Mg3Dy2Cs2S11 (space group No. 113) / ML-DFT (r2SCAN) / hole effective mass m_p* 2.08 m_0
TlK2ScP2O8 (space group No. 164), (0001) surface, from the bulk band edges / ML-DFT (r2SCAN) / VBM depth below vacuum 5.68 eV
ZnC2O4N4H6 (space group Pc) / ML-DFT (r2SCAN) / hole effective mass m_p* 3.9 m_0
Ga2Ge2O7 (space group P21/c), interstitial O, in the growth that favours it most / ML-r2SCAN with HSE06 band edges (remark: further charges may be stable) / formation energy (E_F = E_g/2) 3.03 eV
a-AlAsSe (atomic ratio Al:As:Se = 56:6:38) / ML-r2SCAN+rVV10 (remark: a learned potential made the glass) / formation energy per atom -0.61 eV atom⁻¹
Y(0001) on B-ended HfB2(0001) (aluminium diboride structure) / ML-r2SCAN+rVV10 (remark: this method failed a lab check) / ideal work of separation (W_sep) 5.43 J/m²
GaAuPd3 (space group No. 2) / ML-DFT (r2SCAN) / shear modulus G 37.7 GPa
NbNaN2 (space group No. 13), (10-1) surface, from the bulk band edges / ML-hybrid DFT (HSE06) / VBM depth below vacuum 4.62 eV
MgTi/a-HfO2 stack / ML-DFT (r2SCAN) (remark: a learned potential made the glass; this method failed a lab check) / metal gate effective work function 3.34 eV
HfN/3C-SiC(100) interface / ML-DFT (r2SCAN) / interfacial energy 0.91 J/m²
RhZr8 (space group No. 139) / ML-DFT (r2SCAN) / shear modulus G 25.2 GPa
Bi2Lu2SrO7 (space group No. 139), (001) surface / ML-DFT (r2SCAN) / VBM depth below vacuum 4.32 eV